Surrogate-model predictions for known or invented materials (not calculations)

[ML-r²SCAN] Pt dissolved in Co (hcp) at 600 K: intergranular segregation free energy = -0.24 eV
[ML-r²SCAN] triclinic MnSeSO8 (space group P1): hole effective mass = 10.4 m_0